Output of a DFT surrogate for real and hypothetical materials (not first-principles results)

At the ML-r2SCAN+rVV10 level, Ca$_{4}$ZnTe$_{5}$ in R$\bar{3}$m shows a m$_{dh}$* of 1.13 m0.
According to ML-DD-r2SCANH with spin-orbit coupling, ordered CuIn$_{0.5}$Al$_{0.5}$Te$_{2}$ in I$\bar{4}$2m has an excess of the smallest direct bandgap over the fundamental bandgap at the DD-r2SCANH level of 0.009 eV.